## In2MgBa2P4(010) surface (C2/m), from the bulk band edges
ML-HSE06 results
E_vac − E_VBM: 4.10 eV

## Li4CaB2O6(101) surface (Pnnm), from the bulk band edges
ML-HSE06 results
E_vac − E_VBM: 6.14 eV

## MnCr2TiO6 (R3), (11-20) surface, from the bulk band edges
ML-HSE06 results
E_vac − E_VBM: 6.50 eV

## MgSiP2 (I-42d), (101) surface, from the bulk band edges
ML-HSE06 results
E_vac − E_VBM: 5.22 eV

## Ba4ZrSb4 (P-1), (011) surface, from the bulk band edges
ML-r²SCAN results
E_vac − E_VBM: 3.21 eV

## Mg4V3O7 (C2/m), (110) surface, from the bulk band edges
ML-r²SCAN+U results
E_vac − E_VBM: 2.81 eV

## Sc2GeO5(110) surface (Cmc2_1), from the bulk band edges
ML-r²SCAN results
E_vac − E_VBM: 6.94 eV

## Zn2TeSe(001) surface (I-42d), from the bulk band edges
ML-HSE06 results
E_vac − E_VBM: 5.61 eV

## SiTeS4(010) surface (P2_1/c), from the bulk band edges
ML-r²SCAN results
E_vac − E_VBM: 6.24 eV

## Ca3MgZn3CdO8 (P-1), (001) surface, from the bulk band edges
ML-r²SCAN+rVV10 results
E_vac − E_VBM: 5.46 eV

## Cd2SiAs4(210) surface (Pnma), from the bulk band edges
ML-HSE06 results
E_vac − E_VBM: 5.02 eV

## As2O5 (C2/c), (100) surface, from the bulk band edges
ML-r²SCAN results
E_vac − E_VBM: 9.07 eV

## BiCrLi2Br8(102) surface (I-4), from the bulk band edges
ML-HSE06 results
E_vac − E_VBM: 7.53 eV

## Mn3BaS4(01-18) surface (R-3m), from the bulk band edges
ML-r²SCAN+rVV10 results
E_vac − E_VBM: 4.17 eV

## In2Te2Se(130) surface (Imm2), from the bulk band edges
ML-r²SCAN+rVV10 results
E_vac − E_VBM: 6.02 eV

## Lu2Mn2O7(110) surface (C2/m), from the bulk band edges
ML-r²SCAN+U results
E_vac − E_VBM: 6.30 eV